These calculated values have been blurred a little, so none is exact

approximate HSE06 predicts that an Al-for-Si substitution paired with a F-for-C substitution (AlSi–FC) in 4H-silicon carbide has an association energy (positive if bound) for E$_{F}$ = E$_{v}$ + E$_{g}$/2 of 1.18 eV.
approximate HSE06 predicts that a Sn-for-Hf substitution paired with a W-for-Hf substitution (SnHf–WHf) in m-hafnium oxide has an association energy (positive if bound) for $\mathrm{Sn_{Hf}}$ (q = 0) + $\mathrm{W_{Hf}}$ (q = +2) ⇌ ($\mathrm{Sn_{Hf}}$-$\mathrm{W_{Hf}}$) (q = +2) of 0.38 eV.
approximate HSE06 gives a Ga-for-Al substitution paired with an O-for-N substitution (GaAl–ON) in aluminum nitride an association energy (positive if bound) for p-type limit, E$_{F}$ = E$_{v}$ of -0.16 eV.